| compound | symmetry | functional | valence spin splitting [meV] |
|---|---|---|---|
| AlBr2F | Pnna | ML-r2SCAN with spin–orbit coupling | 0.00 |
| Al7Si16AsO48 | P1 | ML-r2SCAN with spin–orbit coupling | 0.00 |
| ZnHgF4 | P1 | ML-r2SCAN with spin–orbit coupling | 6.28 |
| C8Cs14BrN3O4S | P2_1 | ML-r2SCAN with spin–orbit coupling | 0.06 |
| AlCrBr6 | C2 | ML-r2SCAN with spin–orbit coupling | 11.42 |
| Cs2NaVS4 | Fddd | ML-r2SCAN with spin–orbit coupling | 0.00 |
| Mo4H18B12 | C2/c | ML-r2SCAN with spin–orbit coupling | 0.00 |
| KInO(SO4) | C2/c | ML-r2SCAN with spin–orbit coupling | 0.00 |
| Ba3GaN3 | Cmce | ML-r2SCAN with spin–orbit coupling | 0.00 |
| Rb5Te2Cl | I4/mcm | ML-r2SCAN with spin–orbit coupling | 0.00 |
| Ca2BiScO6 | P2_1/c | ML-r2SCAN with spin–orbit coupling | 0.00 |
| Ta9NpO25 | I-4 | ML-r2SCAN with spin–orbit coupling | 1.92 |
| Cs6SrI8 | Cc | ML-r2SCAN with spin–orbit coupling | 0.12 |
| Rb3KAg2H6 | P-3m1 | ML-r2SCAN with spin–orbit coupling | 0.00 |
| Ni4ZrTi3Si4O20 | P-1 | ML-r2SCAN with spin–orbit coupling | 0.00 |
| C10H6F2N4 | P-1 | ML-r2SCAN with spin–orbit coupling | 0.00 |
| CsKSiSeS2 | C2/m | ML-r2SCAN with spin–orbit coupling | 0.00 |
| CsK2TlBr4 | P2/m | ML-r2SCAN with spin–orbit coupling | 0.00 |
| Cs2Sn2(NH3) | P21/c | ML-r2SCAN with spin–orbit coupling | 0.00 |
| Zr3ZnTeP6O21 | Fddd | ML-r2SCAN with spin–orbit coupling | 0.00 |
| BaCuP2O7 | Pnma | ML-r2SCAN with spin–orbit coupling | 0.00 |
| Sr2(CN2)BrCl | R3m | ML-r2SCAN with spin–orbit coupling | 0.06 |
| Ac2SeNI | I-4m2 | ML-r2SCAN with spin–orbit coupling | 18.56 |
| RaCa3F8 | Pm-3m | ML-r2SCAN with spin–orbit coupling | 0.00 |
| Na2BaZn2S4 | C2/m | ML-r2SCAN with spin–orbit coupling | 0.00 |
| F2CO | I-42d | ML-r2SCAN with spin–orbit coupling | 0.03 |
| CdBeTe2 | I4/mmm | ML-r2SCAN with spin–orbit coupling | 0.00 |
| K2CO3 | P63/mmc | ML-r2SCAN with spin–orbit coupling | 0.00 |
| HBr3O8 | P2_1/c | ML-r2SCAN with spin–orbit coupling | 0.00 |
| C4H12Cl2PdS2 | P21/c | ML-r2SCAN with spin–orbit coupling | 0.00 |
| Rb4H6PbCl12 | P1 | ML-r2SCAN with spin–orbit coupling | 2.15 |
| Fr2KScCl6 | Fm-3m | ML-r2SCAN with spin–orbit coupling | 0.00 |